# Predictions of a model fitted to DFT for real and hypothetical materials (not calculations)

With ML-r²SCAN+rVV10, we obtain for the (010) surface of CPtO4 (space group P2/c) an ionization energy of 7.5 eV.

With ML-r²SCAN+rVV10 with HSE06 band edges, we obtain for In(101)/β-gallia-type Ga2O3(100) an n-type SBH of 0.3 eV.

Calculations on a CaSi/InP(110) stack with ML-r²SCAN with HSE06 band edges (remark: this method failed a lab check) yield an n-type SBH of 0.1 eV.

Calculations on Cu1 Fe1 O4 Y1 (space group P2/m) (temperature: 300) with ML-r2SCAN yield a Tr(κL)/3 of the isotopically pure material at room temperature (BTE, r2SCAN functional) of 9 W/mK.